Estimates, from a fitted model

Table. ML-estimated formation energy [eV atom⁻¹].
P2Th, -1.24
F7Na2Pa, -3.65
O6UW, -2.66
Ge4Th3, -0.78
NNa3O3U, -2.17
NiTh2, -0.32
Ag9K5Se10U, -0.73
CoEu2O7U, -3.09
orthorhombic H4S10SiU2 (space group Fddd), -0.87
ThGa3, -0.54
Ir3Np, -0.54
PuSb0.8As0.2, -1.05
O6Sn2Th, -2.71